Within ML-DFT-r2SCAN, MgTi5V11Fe (space group Cmcm) is found to have a bulk elastic modulus of 116 GPa.